Task: estimate the ML-DFT (r2SCAN) result for a-Si26.5Sr14.3O43.2N16 (remark: a learned potential made the glass).
Answer: estimated bandgap with tail states 3.36 eV